# Properties predicted by machine learning

formula  theory  valence offset (film less substrate) [eV]
P-3m1 MgAl2C2(10-11) on Pmc21 ScAlN2(110) [wurtzite (10-10)], fit 2  ML-r2SCAN+rVV10 with HSE06 band edges  1.98